Estimates, from a fitted model

Columns: ML-estimated refractive index; ML-estimated energy gap [electron volts]; ML-estimated atomic volume Ω [Å³]; ML-estimated microhardness [HV]
K3AgFeCl6: 1.67 2.85 26 87
SmGdZrZnO6: 2.10 4.81 12.8 907
Zr0.8Nd0.2O1.893: 2.13 4.96 12.6 1277
CaClBr: 1.70 6.88 30 58
In2Cr3O12: 1.98 2.31 15.9 409
GeO: 2.45 1.97 15.0 359
Rb3Nb4BiNiO14: 2.16 2.80 14.4 560
Na2MnF6: 1.44 3.40 13.1 174
AlNa0.04Li0.96O2: 1.62 7.63 10.5 627
MgRuF6: 1.54 2.32 12.7 457
Ca0.31Cu0.38Ba0.31I0.16F1.84: 1.57 3.09 15.8 288
Cs3MgSn2F9: 1.60 5.11 19.5 210
K2Ni2(SeO4)3: 1.68 3.64 14.2 303
ReAgP4O13: 1.76 1.94 13.3 646
K5Sc3Si6As2O22: 1.68 5.42 13.6 607
Rb3CI7: 1.98 2.50 43 51
Cd1.98Sr0.02TiO4: 2.20 3.47 12.2 580
TeN2: 2.71 2.36 18.9 266
Ho2CuO4: 2.33 1.68 12.2 853
K4Sn3S9O26: 1.65 4.67 15.5 208
K3TiAlF10: 1.43 5.63 14.2 236
Rb3Fe2As3O12: 1.74 2.33 15.8 430
Rb2Sc4Se7: 2.63 1.64 26 247
CrCuPtO6: 2.90 0.93 11.3 647
RbHgH4NF4: 1.49 4.30 12.7 90
CoH4Br3N: 1.85 3.22 16.0 143
LiZnTlF6: 1.54 5.04 12.2 218
CaLaScGe2O8: 1.87 5.13 13.4 695
CsIBr2: 1.84 2.47 39 43.2
PbC3I2F3: 1.98 2.83 22 136
Tl2Ge0.3Si0.7F6: 1.59 5.64 17.0 131
Al2SiO2.68F3.32H0.09: 1.53 9.19 10.3 1078